Machine-learning estimates, not calculations

compound	symmetry	system	theory	result
Hf0.5Zr0.5O2 in hafnia's polar orthorhombic form, with Hf and Zr in alternate (001) planes	-	Li_Zr-W_Hf complex	ML-estimated HSE06	binding energy (positive if they attract) (Li_Zr(-3) + W_Hf(+2) → Li_Zr–W_Hf(-1)) 1.43 eV
wurtzite GaN	-	nearest-neighbor pair of substitutional B on the Ga sublattice and a B_Ga substitution	surrogate HSE06	binding energy evaluated at mid-gap -0.05 eV
ZB GaAs	-	C_As substitutional defect and the In-on-Ga substitution side by side	ML-predicted HSE06	binding energy (positive if they attract) (Fermi level at mid-gap) 0.07 eV
β-Si3N4	-	single Lu atom replacing Si immediately neighbouring Ti on the Si sublattice	surrogate HSE06	binding energy (Fermi level at mid-gap) 0.12 eV
h-BN	P63/mmc	P_B-Re_B complex	ML-predicted HSE06	binding energy (positive if they attract) (P_B(0) + Re_B(+1) → P_B–Re_B(+1)) 1.25 eV
α-quartz GeO2	-	complex of scandium on the germanium site and titanium substituting for germanium	estimated HSE06	equilibrium binding energy at mid-gap 0.09 eV
rutile SnO2	P42/mnm	B on Sn's site next to Ta on Sn's site	surrogate HSE06	fixed-charge binding energy for B_Sn(+1) + Ta_Sn(+1) → B_Sn–Ta_Sn(+2) 0.08 eV
β-Ga2O3	C2/m	first-neighbour pair formed by a single Mo atom replacing Ga and substitutional Zr on the Ga site	ML-estimated HSE06	energy lowering upon pairing, Mo_Ga(+2) + Zr_Ga(+1) → Mo_Ga–Zr_Ga(+3) -0.67 eV
zinc-blende InP	-	complex of substitutional titanium on the indium sublattice and zinc at an indium site	ML-HSE06	binding energy (positive if they attract) (Ti_In(+1) + Zn_In(-1) → Ti_In–Zn_In(0)) 0.31 eV
2H-MoS2	-	P_S-Co_i complex	ML-HSE06	binding energy (positive if they attract) (P_S(-1) + Co_i(+1) → P_S–Co_i(0)) 0.64 eV
fluorite CeO2	-	substitutional Lu on the Ce site in the first coordination shell of a single Be atom replacing Ce	ML-HSE06	binding energy of the pair in charge state -3 0.08 eV
wurtzite ZnO	P63mc	complex of Ni at a site normally held by Zn and Al substituting for Zn at nearest-neighbour separation	ML-estimated HSE06	binding energy (positive if they attract) (between neutral defects) -0.06 eV
diamond-cubic Ge	-	nearest-neighbour configuration of the Ga-on-Ge substitution and an interstitial Fe atom	ML-HSE06	complex binding energy for total charge 0 0.47 eV
alpha-quartz SiO2	-	Sn substituting for Si and the As-on-O substitution side by side	estimated HSE06	binding energy (positive if they attract) (between neutral defects) 0.85 eV
baddeleyite-type HfO2	-	Ti_Hf substitutional defect and an interstitial K atom on neighbouring sites	surrogate HSE06	binding energy of the +2 complex 0.36 eV
monoclinic ZrO2	P21/c	Cl_i interstitial next to an extra, interstitial lithium atom	estimated HSE06	complex binding energy with E_F at the conduction band's bottom 0.39 eV